Rough figures, taken from calculations and perturbed at random.

With exchange and correlation described by approximate r2SCAN (VASP, relaxed), the segregation energy relative to the bulk for substitutional Al on Si site 1 of plane 2, with 4 Si nearest neighbors, in sample 1 of an amorphous Zr0.50Si0.50 contact to Si is about -1.0 eV.
In the case of As in place of Ge or Si at the interface of Ge on Si0.25Ge0.75(001) (0.79×10¹⁴ per cm²) (remark: the alloy is an ordered stand-in), the ΔE_seg (bulk Ge → interface) from approximate r2SCAN is about -0.04 eV.
The approximate r2SCAN result for the binding energy Eb for (Ge_Si–Na_i)⁺ from Ge_Si⁰ + Na_i⁺ (energy cost of separating the pair) of a Ge–Na defect pair (Ge_Si–Na_i) in c-silicon is 0.19 eV.
For reference, the approximate HSE06 (−/+) transition level above the valence band for Hf on Si's site next to interstitial H in α-quartz SiO2 (P3221) is 5.05 eV.
Entry for the In0.3125Ga0.6875As0.375Sb0.625–InAs heterointerface on a (001) InAs substrate: approximate HSE06 + SOC valence band offset of In0.3125Ga0.6875As0.375Sb0.625 with respect to InAs = about 0.20 eV.
Here the binding energy Eb for neutral pair from neutral constituents (energy cost of separating the pair) for a Ca–Ge defect pair (Ca_Ga–Ge_Ga) in monoclinic gallium oxide is given by approximate HSE06 as 4.19 eV.
